Estimates for ideal, clean interfaces

Pm-3m BaNbO3 (100) on top of P2_12_12_1 BaGeO3 (001) | ML-r2SCAN+rVV10 (remark: this method failed a lab check: work of separation) | ideal work of separation: 1.22 J m-2
Fm-3m NbN(100) on Pm-3m ScAl3(100) | ML-r2SCAN+rVV10 | ideal work of separation: 1.84 J m-2
P6_3/mmc La (0001) on top of Fm-3m PbTe (100) | ML-r2SCAN+rVV10 (remark: this method failed a lab check: work of separation) | ideal work of separation: 1.62 J m-2
Re (0001)/Sb2O3 (100) stack | ML-r2SCAN+rVV10 (remark: this method failed a lab check: a work of adhesion's change between two substrates) | ideal work of separation: 0.7 J m-2
Al(111) on C-ended WC(0001) (tungsten carbide structure) | ML-r2SCAN+rVV10 (remark: this method has passed no lab check, and failed one on pairs that react) | ideal work of separation: 5.65 J m-2
I4/m Ti5Se4 (100) on top of P6/mmm Li3N (10-10) | ML-r2SCAN+rVV10 (remark: this method failed a lab check: work of separation) | ideal work of separation: 0.96 J m-2
Pm-3m TiRu (110) on top of P6/mmm CoSn (10-10) | ML-r2SCAN+rVV10 | ideal work of separation: 3.68 J m-2
I4/mmm In (110) on top of Fm-3m Co2MnAl (111) | ML-r2SCAN+rVV10 | ideal work of separation: 2.91 J m-2
I4/mmm Pt2Si (100) on top of Cmce LaOS (111) | ML-r2SCAN+rVV10 (remark: this method failed a lab check: work of separation) | ideal work of separation: 0.99 J m-2
P63/mmc Ti2GaC(10-10) on Pm-3m TiIr3(110) | ML-r2SCAN+rVV10 | ideal work of separation: 3.38 J m-2
Pnma Ir2Si(001) on I-42d AgAlSe2(101) | ML-r2SCAN+rVV10 (remark: this method failed a lab check: work of separation) | ideal work of separation: 1.77 J m-2
P21/m Nb2Se3(10-1) on Pbcn Mo2C(010) | ML-r2SCAN+rVV10 | ideal work of separation: 1.94 J m-2